Machine-learning estimates, not calculations

cubic HfB₁₂ (111) on hexagonal MoSe₂ (0001) was studied in estimated r2SCAN+rVV10 (remark: this method failed a lab check: work of separation), where its work of separation (WoS) equals 0.58 J/m2. hexagonal Nb₄AlC₃ (0001) on tetragonal TaRu (110) was studied in estimated r2SCAN+rVV10, where its work of separation (WoS) equals 5.03 J/m2.